Properties predicted by machine learning for materials that may not exist (not first-principles results):

With ML-r²SCAN, we obtain for Ho5Ca3 [P4/ncc] a volume-specific absorption cross-section σ_abs/V of a small sphere in H₂O (400–700 nm) of 28.7 μm²/μm³.